ML estimates for real and hypothetical materials:

cubic gallium monoarsenide (space group F-43m), (110) slab / ML-r²SCAN / γ<sub>surf</sub>: 0.69 J/m²
monoclinic Zn<sub>2</sub>TeSe (space group Cm), Te vacancy, under the most favorable growth conditions for the defect / ML-r2SCAN+rVV10 with HSE06 band edges (remark: further charges may be stable) / E<sub>form</sub> (E<sub>F</sub> at midgap): 2.32 eV
trigonal Ni<sub>2</sub>MgYGe<sub>2</sub> (space group P-3m1) / ML-r²SCAN / modulus of elasticity in shear: 62 GPa
orthorhombic PuNpS<sub>3</sub> (space group Pnma), (121) slab / an ML model of the study of adsorption in HSE06+D4 (starting from r2SCAN's structures) / oxygen adsorption energy E<sub>ads</sub> at the HSE06-D4 level: -0.36 eV